Estimates, from a fitted model

# ML-estimated longitudinal speed of sound [km s⁻¹]; ML-estimated thermal conductivity k [W m⁻¹ K⁻¹]; ML-estimated Debye temperature [K]; ML-estimated rigidity modulus [gigapascals]; ML-estimated atomic volume [Å³]
molybdenum monocarbide 8.7, 130, 756, 238, 10.25
rubidium orthoarsenate 3.48, 1.26, 229, 13.0, 19.77
Mg$_{5}$Pd$_{2}$Ru$_{2}$Y$_{2}$ 4.84, 19.2, 283, 35.1, 19.47
O$_{15}$P$_{2}$Se$_{4}$ 4.06, 2.62, 295, 19.0, 13.87
La$_{3}$Pb$_{2}$Sn$_{3}$ 3.32, 8.4, 189, 26.7, 29.7
InGeSe3 3.14, 1.47, 188, 16.9, 25.4
Ga0.13Cu2Ge0.87Se3 3.60, 1.58, 241, 22.0, 21.7
Mg$_{2}$Si$_{0.1975}$Ge$_{0.5925}$Sn$_{0.2}$Sb$_{0.01}$ 6.0, 2.90, 451, 43.3, 22.4